Estimates, from a fitted model

Columns: ML-estimated work function φ [electron-volts]; ML-estimated volume modulus [gigapascals]
Cu0.57Ta0.43S2 [#194] = 5.4, 37.9
NaPd = 2.8, 58
CaAl4 = 3.7, 61
B4.222C0.3O0.7 [#166] = 5.4, 232
TiSnPH6I3 [Pm-3m] = 4.6, 14.3
Zr5Si4 = 4.0, 140
Si3C4Mo = 4.7, 212
CdN2 = 4.3, 67
Ni0.7Co0.3 = 4.9, 189
Hf5Ga2.8Si0.2 = 4.1, 124
EuZn6 = 4.0, 67
Cs2GaSb4 = 3.4, 17.3
CoB2 = 5.1, 255
Tb0.2Sr0.8B6 = 2.8, 160
TaSi1.88Ge0.12 = 4.8, 191